Compound; Space group; Method; Largest spin moment within a sphere [μB]
Ni2Ti3O8; C2/m; ML-r²SCAN+U; 1.70
KCrMoO6; P312; ML-r²SCAN; 0.75
B7BrFe3O13; R3c; ML-r²SCAN+U; 3.44
CaMn4O8; R-3m; ML-r²SCAN+U; 3.74
As4CrIr3Sn2; Pm-3m; ML-r²SCAN; 3.03
CrO6SbZr; P42nm; ML-r²SCAN+U; 2.45
B2CFe2W2; C2/m; ML-r²SCAN; 1.73
Mn12FeCo2Ni3Ge12F6; Pm; ML-r²SCAN; 3.81
AlO8Ti2V2; Imm2; ML-r²SCAN; 1.78
C24Fe3La5Pt3; I-4m2; ML-r²SCAN; 1.01
CoO8P2Pu; C2/m; ML-r²SCAN+U; 3.39
Mo2Na5O5; C2/c; ML-r²SCAN+U; 1.23
BaGeMoO6; P-31c; ML-r²SCAN; 0.68
AuNiSe6Ta3; P63/mmc; ML-r²SCAN; 1.11
Ir4TaZn4Zr; Cm; ML-r²SCAN; 0.34
Cd6Ge2RuO12; P21; ML-r²SCAN; 1.06
Cu2LiNbO6; C2/c; ML-r²SCAN+U; 0.75
ClFeO5Si2; P21/c; ML-r²SCAN+U+rVV10; 3.97
Ca22CoPd5; C2/m; ML-r²SCAN; 1.52
O8SrV2Zr; P-3m1; ML-r²SCAN; 0.85
Ba7SrTa2Co2O16; Cmmm; ML-r²SCAN+U; 2.79
CoNb2Se6; C2/m; ML-r²SCAN+rVV10; 1.03
CuFe3N8; R-3m; ML-r²SCAN+U; 2.38
Cl6CsGeV; P312; ML-r²SCAN+U+rVV10; 1.85
MoO7Tl3; C2; ML-r²SCAN+U; 0.46
MoTi6Zn3; P21/m; ML-r²SCAN; 0.81
BaLa2Cu; P4/mmm; ML-r²SCAN; 0.13
C6H6MnN4S2; P21; ML-r²SCAN+rVV10; 4.08
CuIn2Ir4Mn; P4/mmm; ML-r²SCAN; 3.76
FePtScSi2; I-4m2; ML-r²SCAN; 1.94
CoF6Ru; P312; ML-r²SCAN; 2.58
AcIn2Np3O12; C2/m; ML-r²SCAN+U; 1.60